- bilayer ZnGa2Se4: ML-r2SCAN+rVV10 (remark: this method failed a lab check) separation work 0.30 J m⁻²
- tetragonal Pt₃Sc₆SeSi₁₂Sr₂ [P4/mmm]: ML-r2SCAN, quasi-harmonic to first order direction-averaged linear expansion coefficient αL(300 K) computed with the r2SCAN functional 11 ppm/K
- RhPb2 on H-terminated diamond(111): ML-DFT-r2SCAN interface energy -0.6 J m⁻²
- LaS(100) contact to GaAs(110): ML-r2SCAN+rVV10 with HSE06 band edges (remark: this method failed a lab check) Schottky barrier Φn 0.8 eV
- Cr(110) bonded to MgO(001): ML-r2SCAN+rVV10 with HSE06 band edges Schottky barrier Φn 2.9 eV
- BaF₂(111)/Cd(0001) interface: ML-r2SCAN+rVV10 (remark: this method failed a lab check) interface separation energy 0.4 J m⁻²
- monoclinic GaN₃Sr₃ (111̄) surface [P2₁/c]: ML-RPBE CH₃ adsorption energy (RPBE) 0.4 eV
- Co₀.₇Ta₀.₁₂B₀.₁₈ glass: ML-DFT-r2SCAN (remark: a learned potential made the glass) energy of formation 0.0 eV/atom
- LaPd5 on AlSb(001): ML-DFT-r2SCAN interface energy -0.7 J m⁻²
- tetragonal AgAsBaO₄ [I4̄]: ML-DFT-r2SCAN (remark: without LO-TO splitting) top zone-centre optical mode 790 cm^-1
- Si₀.₈₃Zr₀.₁₇O₂ glass: ML-DFT-r2SCAN (remark: a learned potential made the glass) total dielectric constant (electronic + ionic) 5.1
- monoclinic CrNaO₁₂V₄ [C2/c]: ML-r2SCAN+U effective mass of electrons 4 m_0
- tetragonal Ir₂Pd₅Si [I4/mcm]: ML-DFT-r2SCAN bare plasma frequency ωpl 3.8 eV
- monoclinic AgGaMg₂S₄ [P2₁/c]: ML-DFT-HSE06 predicted electronic band gap 3.3 eV
- RbKO [Pnma], at 300 K: ML-r2SCAN+rVV10 lattice thermal conductivity κl in the absence of isotopic disorder 1.2 W m-1 K-1
- chalcopyrite silver aluminum ditelluride, one silver and one aluminum atom with their lattice sites swapped, charge: 0: ML-r2SCAN+rVV10 energy cost of swapping two nearby atoms 1.4 eV